Estimates from a network trained on simulations for real and hypothetical materials (not calculations):

IrSn/AlN(0001) by ML-DFT (r2SCAN) => interface energy E_int 2.1 J/m²